Estimates for ideal, clean interfaces

hexagonal Be(0001) on orthorhombic FeAl₃Si₂(001) / estimated r²SCAN+rVV10 / work of separation: 2.3 J/m^2